ML-DFT (r2SCAN) predicts that Sm(CN2)F (space group P21/m) (at 300 K) has a κ_L (isotopically pure) of 4.8 W m⁻¹ K⁻¹.
ML-DFT (r2SCAN) predicts that YbMg6Ti3Al6 (space group Cm) has a shear modulus of elasticity of 45.3 GPa.
ML-DFT (r2SCAN) predicts that Ca7Pr4Sn3Bi2S22 (space group P-1) has an incompressibility of 57 GPa.
an ML model of a calculation of effective masses (r2SCAN on HSE06's structure, without spin-orbit coupling) gives BaNb2Sb2O9 (space group I4/mmm) an average hole effective mass of 1.65 m_0.
an ML model of a dielectric-dependent hybrid+SOC predicts that Ba0.5Pb0.5Hf0.25Sn0.75O3/PbHfO3 on Ba0.5Ca0.5TiO3(001) (remark: this method failed a lab check) has a CBO (PbHfO3 relative to Ba0.5Pb0.5Hf0.25Sn0.75O3) of -0.49 eV.
ML-r2SCAN+rVV10 with HSE06 band edges gives a Cd antisite on the Se site (Cd_Se) in Mg2CdSe3 (space group Cc) (remark: further charges may be stable) a (+/0) charge transition level above the VBM of 1.94 eV.
ML-RPBE predicts that the (131) TiTa4B6 surface (space group Cmmm) has a RPBE adsorption energy of C of 1.35 eV.
ML-r2SCAN+rVV10 predicts that the (20-3) Sb2ScS2 surface (space group C2/m) has a surface energy of 0.39 J/m^2.
ML-DFT (r2SCAN) predicts that the (0001) MnAs2 surface (space group P6222) has a work function of 4.69 eV.
ML-hybrid DFT (HSE06) gives RbBi5S8 (space group Cm) a shear modulus of elasticity of 13.6 GPa.
ML-HSE06+SOC predicts that In0.125Al0.375Ga0.5N/Al0.5Ga0.5N on AlN(0001) (remark: this method failed a lab check) has a VBO (In0.125Al0.375Ga0.5N relative to Al0.5Ga0.5N) of 0.37 eV.
ML-r2SCAN with hybrid band edges predicts that amorphous Hf0.9Ga0.1O1.95 on InP (remark: a learned potential made the glass; this method failed a lab check) has a conduction-edge offset (barrier for electrons) of 2.56 eV.
ML-RPBE predicts that the (100) surface of ZnFe2O4 (space group Fd-3m) has a RPBE adsorption energy of N of 2.08 eV.
an ML model of the study of a defect (r2SCAN+rVV10, against HSE06's band edges) predicts that Ru on the Se site (Ru_Se) in Au2(SeO3)2(SeO4) (space group Cmc21) (remark: further charges may be stable) has an E_form (mid-gap Fermi level, growth conditions favoring the defect) of 1.57 eV.
ML-HSE06+SOC gives Al0.375Ga0.625As/Si0.5Ge0.5 on Si(110) (remark: this method failed a lab check) a VBO (Al0.375Ga0.625As relative to Si0.5Ge0.5) of -0.25 eV.
ML-r2SCAN with hybrid band edges gives a-Y2Zr2O7/InGaAs2 (remark: a learned potential made the glass; this method failed a lab check) a conduction-edge offset (barrier for electrons) of 2.58 eV.
ML-r2SCAN+rVV10 predicts that monolayer PtSe2 on TaC(100) has an unrelaxed interfacial cleavage energy of 1.10 J/m^2.
ML-r2SCAN+rVV10 with HSE06 band edges predicts that the Pb (111)/antifluorite-type Li2O (111) interface has an n-type barrier height of 4.98 eV.
ML-DFT (r2SCAN) predicts that the (010) Li4Sr2BaS2N6 surface (space group Cm) has a surface energy of 0.68 J/m^2.
ML-r2SCAN+rVV10 predicts that the AgMg (110)/B-type pentoxide-type Ta2O5 (110) interface (remark: this method failed a lab check) has an ideal work of separation of 1.22 J/m^2.
ML-DFT (r2SCAN) gives Sc5NiPt4 (space group R3m) a shear modulus of elasticity of 40.4 GPa.
ML-r2SCAN+rVV10 gives Ca2KBi5 (space group I4/mmm) a shear modulus of elasticity of 13.7 GPa.
ML-DFT (r2SCAN) gives a largely disordered HfIr/a-HfO2 stack (remark: a learned potential made the glass; this method failed a lab check) a metal gate effective work function of 3.76 eV.
ML-r2SCAN+rVV10 with HSE06 band edges predicts that a CdTe (110)/RbLuO2 (0001) junction has a VBO (CdTe relative to RbLuO2) of -0.97 eV.